Properties predicted by machine learning.

[ML-DFT-r2SCAN] amorphous Co0.58Si0.23B0.19 (remark: a learned potential made the glass; the modulus is about 15% above a fully relaxed glass's): modulus of elasticity = 198 GPa
[ML-DFT-HSE06] Al4Bi2SrO10(001) slab (space group P-1, no. 2), from the bulk band edges: ionisation energy = 6.40 eV
[ML-r2SCAN+rVV10] CuRa2As (space group Fm-3m, no. 225): elastic shear modulus = 20.7 GPa
[ML-HSE06 with spin–orbit coupling] junction between In0.375Al0.625As and Al0.0625Ga0.9375Sb, strained to InP (001) (remark: this method failed a lab check): conduction-band offset (Al0.0625Ga0.9375Sb minus In0.375Al0.625As) = 0.21 eV
[ML-DFT-r2SCAN] CuCr3Mn5TiSc2 (space group I4mm, no. 107): elastic shear modulus = 53 GPa
[ML-r2SCAN+rVV10] Nb2CS2/1L PdS2 junction: ideal work of separation (unrelaxed) = 0.30 J m-2
[ML-r2SCAN+rVV10] NbHfSe4 (space group P-1, no. 2): predicted E_gap = 0.00 eV
[ML-HSE06 with spin–orbit coupling] junction between Si0.5625Ge0.3125Sn0.125 and Si0.875Sn0.125, strained to Ge (110) (remark: this method failed a lab check): valence-band offset (Si0.5625Ge0.3125Sn0.125 minus Si0.875Sn0.125) = 0.15 eV
[ML-r2SCAN+rVV10] Cd (0001) bonded to LaAlO3 (11−20) (rhombohedral perovskite type) (remark: this method failed a lab check): ideal work of separation = 0.63 J m-2
[ML-r2SCAN+rVV10] amorphous Si0.47K0.3P0.23O1.665 (remark: a learned potential made the glass): modulus of elasticity = 34.4 GPa
[ML-r2SCAN+rVV10] C16H8S3 (space group P1, no. 1): CBM effective mass = 4.1 m_e
[ML-r2SCAN+rVV10] SnSrLi2S4 (space group I-42m, no. 121): εs = 10.2
[ML-r2SCAN+rVV10] hexagonal Cr2AlC (0001) on a tetragonal SrMoO4 (001) substrate (remark: this method failed a lab check): ideal work of separation = 1.95 J m-2
[ML-r2SCAN+rVV10] B1 MgO (100) on a tetragonal BaS3 (100) substrate (remark: this method failed a lab check): ideal work of separation = 0.34 J m-2
[ML-DFT-r2SCAN] Ba2Zn2SnSi (space group P-6m2): bulk resistivity at room temperature = 81 μΩ-cm
[ML-DFT-r2SCAN] InNi5Nd (space group R-3m, no. 166): Drude plasma frequency = 2.88 eV
[ML-r2SCAN with HSE06's shift] amorphous Ta0.46Mg0.21Zr0.19Hf0.14O2.02 (remark: a learned potential made the glass; this method failed a lab check): predicted E_Tauc = 4.89 eV
[ML-DFT-r2SCAN] VSn2/InGaP2 (001) Schottky junction: interfacial energy γ = 0.62 J m-2
[ML-r2SCAN+rVV10] amorphous Hf0.4Al0.32Ta0.28O1.98 (remark: a learned potential made the glass): per-atom formation energy = -3.36 eV atom⁻¹
[ML-DFT-r2SCAN] Th8Se3C(011) slab (space group P2/m, no. 10): E_surf = 1.03 J m-2
[ML-r2SCAN+rVV10] rutile-type RuO2 (100) on a trigonal Sb2Te (0001) substrate (remark: this method failed a lab check): ideal work of separation = 0.72 J m-2
[ML-r2SCAN+rVV10] HgSr4Se5 (space group R3m, no. 160): predicted E_gap = 0.88 eV
[ML-r2SCAN+rVV10] Rb4SrSn3Ir4 (space group P4/nmm): predicted E_gap = 0.00 eV
[ML-r2SCAN+rVV10] LiFr2As (space group Cmcm, no. 63), lithium–francium anti-site defect pair, charge: 0: antisite pair formation energy (nearby sites) = 1.29 eV